Rough figures, taken from calculations and perturbed at random.

The entry for a pair made of gallium at a substitutional site and gallium at a substitutional site in Ge-I (remark: Ga_Ge–Ga_Ge(-1) may not be converged) records the approximate HSE06 (−1/−2) thermodynamic transition level below the conduction band edge as about 0.39 eV.
System: Be on Al's site next to Ge on Al's site in wurtzite AlN (P63mc); functional: approximate r2SCAN; (+1/0) thermodynamic transition level above the valence band edge: 0.04 eV.
The approximate r2SCAN data give the energy of the lowest-lying structure found with net charge -2 and pair distance 4.6 Å, referenced to the closest pair for a pair made of boron incorporated on the germanium sublattice and gallium incorporated on the silicon sublattice in zinc-blende SiGe (ordered alloy) as about -0.09 eV.
For a pair made of aluminum incorporated on the silicon sublattice and phosphorus incorporated on the carbon sublattice in 4H-SiC (P63mc, no. 186), approximate r2SCAN gives the energy of the lowest-lying structure found with net charge 0 and pair distance 4.4 Å, referenced to the closest pair as about 0.21 eV.
The approximate r2SCAN value of the energy difference ΔE (N site in the bulk-like region of In0.25Ga0.75N minus main interfacial site) for selenium substituted for nitrogen at the interface of In0.25Ga0.75N grown on GaN(0001) (2D concentration of 2.85×10¹⁴ atoms per cm²) is 0.16 eV.
For a system consisting of the gallium dopant on germanium site 15 (surrounded by 6 Ti, 1 Ge and 1 Si) in an amorphous Ti0.50(Si,Ge)0.50 contact layer on Si0.5Ge0.5 (wide sample 3), the approximate HSE06 with spin–orbit coupling E_seg (bulk → site) is -0.34 eV.
Approximate HSE06 puts the E(dopant in In0.5Ga0.5As) − E(dopant in InP) for an interstitial fluorine atom at the interface of In0.5Ga0.5As grown on (001)-oriented InP (2D concentration of 1.43×10¹⁴ atoms per cm²) at 0.03 eV.
Entry for rhombohedral Ba2BiSbO6 (0001) on top of hexagonal lead iodide (0001) [4H polytype]: approximate r²SCAN+rVV10 with HSE06 band edges valence band lineup (film measured from the substrate) = 2.74 eV.
The approximate r2SCAN functional places the free energy of grain boundary segregation for Sr in an hcp Co matrix (T = 800 K) at about -2.00 eV.
The approximate r²SCAN (Ansatz, on a learned potential's structure, coarse mesh) functional places the grain boundary segregation energy per defect for a Σ5(210) grain boundary in Rh with S in hole 1 and C in hole 2 at about -0.98 eV.
According to approximate r²SCAN (VASP, on a learned potential's structure, cutoff ev: 450, mesh ang: 32, semicore: True), the grain boundary segregation energy per defect for the C-doped Mo Σ3(112) grain boundary (interstitial site 2, 3-fold supercell) equals -1.45 eV.
The approximate HSE06 result for the (+2/0) thermodynamic transition level above the valence band edge of P on C's site next to interstitial F in 4H-SiC (P63mc) (remark: P_C–F_i(+2) is lower with its parts further apart) is 0.72 eV.
